Machine-learning estimates, not calculations

Crystal, Symmetry, System, Theory, Result
4H-SiC, -, P_C-Co_i pair, surrogate HSE06, defect-pair binding energy for P_C(+1) + Co_i(-1) → P_C–Co_i(0) 0.68 eV
α-Al2O3, R-3c, complex of N at an O site and a Co interstitial, ML-estimated HSE06, "energy lowering upon pairing, N_O(0) + Co_i(+2) → N_O–Co_i(+2) 1.14 eV"
c-Si, -, S_Si-Mn_i complex, surrogate HSE06, neutral complex dissociation energy 1.5 eV
wurtzite GaN, -, Mn-on-Ga substitution and Mn at an interstitial site side by side, ML-predicted HSE06, complex binding energy for total charge +1 2.15 eV
β-Si3N4, -, C_Si-Zr_Si complex, estimated HSE06, binding energy (positive if they attract) (C_Si(-2) + Zr_Si(-1) → C_Si–Zr_Si(-3)) 1.38 eV
zinc-blende GaAs, -, single F atom replacing As as a nearest neighbour of the Na_Ga substitutional defect, ML-HSE06, association energy for F_As(0) + Na_Ga(-2) → F_As–Na_Ga(-2) 1.63 eV
tetragonal SrTiO3, -, vacant oxygen site beside rhenium in place of one titanium atom, ML-estimated HSE06, binding energy of the pair in charge state +3 0.05 eV
monoclinic HfO2, -, Hf monovacancy immediately neighbouring a single N interstitial, ML-estimated HSE06, binding energy associated with v_Hf(0) + N_i(+3) → v_Hf–N_i(+3) 3.47 eV
wurtzite AlN, P63mc, Cr_i-Fe_i pair, surrogate HSE06, pair binding energy at total charge -1 0.85 eV
diamond-cubic Ge, -, extra Fe atom between lattice sites as a nearest neighbour of one Mo atom in place of a host Ge atom, ML-HSE06, stabilization energy of the pair in Mo_Ge(0) + Fe_i(0) → Mo_Ge–Fe_i(0) 0.49 eV
wurtzite ZnO, P63mc, Nb on the Zn sublattice as a nearest neighbour of interstitial Li, surrogate HSE06, binding energy (positive if they attract) (between neutral defects) -0.44 eV
HfZrO4, Pc, "tungsten substituting for hafnium beside a copper atom occupying a zirconium site, an ordered alloy", estimated HSE06, binding energy (positive if they attract) (Cu_Zr(-2) + W_Hf(+2) → Cu_Zr–W_Hf(0)) 1.08 eV
monoclinic ZrO2, P21/c, Mo in place of one Zr atom paired with a V_O vacancy, ML-HSE06, energy released by the reaction Mo_Zr(+1) + v_O(+2) → Mo_Zr–v_O(+3) -0.15 eV
"crystalline InGaZnO4, with Ga and Zn ordered in rows", -, Hf-on-Zn substitution and the V_Ga defect on neighbouring sites, ML-estimated HSE06, energy released by the reaction Hf_Zn(+2) + v_Ga(0) → Hf_Zn–v_Ga(+2) 0.46 eV
"SiGe, ordered as zinc blende (the real alloy is random)", -, La on Si's site next to P on Ge's site, surrogate HSE06, binding energy (positive if they attract) (La_Si(-1) + P_Ge(+1) → La_Si–P_Ge(0)) 1.13 eV
diamond, -, 1NN complex of the O_C substitutional defect with the Cr_i defect, ML-predicted HSE06, binding energy (positive if they attract) (Fermi level at the conduction band's bottom) 4.97 eV